Estimated by a model fitted to DFT

| Formula | Method | Remark | Ideal work of separation [J/m^2] |
|---|---|---|---|
| hcp Tl(10-10)/tetragonal Ga2Te5(100) interface | ML-r²SCAN+rVV10 | this method failed a lab check: work of separation | 0.55 |
| rhombohedral CaSnF6(01-12)/cubic CsAu(110) interface | ML-r²SCAN+rVV10 | - | 0.49 |